At the ML-DFT (r2SCAN) level, a VNi2Ga/AlN(0001) stack shows an interfacial energy γ of 2.19 J m⁻².
At the ML-r2SCAN+rVV10 level, C13H14O6 [P-1] shows a predicted VBM–CBM gap of 2.94 eV.
According to ML-r2SCAN, quasi-harmonic to first order, Ba2Al4Ni3Ge3 [I422, #97] has an average linear CTE at 300 K (r2SCAN) of 14.9 10⁻⁶/K.
At the ML-DFT (r2SCAN) level, Ni7Te2 [I4/mmm, #139] shows a predicted VBM–CBM gap of 0.00 eV.
At the ML-r2SCAN+rVV10 level, Zr3Zn4Bi6Se2O25 [C2, #5] shows a mh of 4.3 m₀.
According to ML-HSE06 + spin-orbit coupling, the junction between Ga0.9375In0.0625As and InAs (substrate: GaSb(001)) (remark: this method failed a lab check) has a barrier height for electrons going from In0.0625Ga0.9375As to InAs of -0.15 eV.
At the ML model of a dielectric-dependent hybrid + spin-orbit coupling level, β-Al1.25In0.25Ga0.5O3/β-Al0.5In0.25Ga1.25O3 on β-Al1.25In0.5Ga0.25O3(−201) (remark: this method failed a lab check) shows a barrier height for holes going from β-Al1.25In0.25Ga0.5O3 to β-Al0.5In0.25Ga1.25O3 of -0.28 eV.
At the ML-DFT (r2SCAN) level, TaON [Pmn2_1, #31] shows a predicted VBM–CBM gap of 1.99 eV.